Within ML-r²SCAN, La<sub>3</sub>WO<sub>9</sub>B in P6<sub>3</sub>, no. 173 is found to have a highest phonon frequency of 1345 cm-1.
Within ML-r²SCAN, LiB<sub>12</sub>C<sub>2</sub> in Imma, no. 74 is found to have a highest phonon frequency of 1496 cm-1.
Within ML-r²SCAN, the La-Ni-Cr compound LaNi<sub>2</sub>Cr<sub>2</sub> in I4/mmm, no. 139 is found to have a highest phonon frequency of 272 cm-1.
TiFeRhAl in P4/nmm was studied in ML-r²SCAN, where its highest phonon frequency equals 403 cm-1.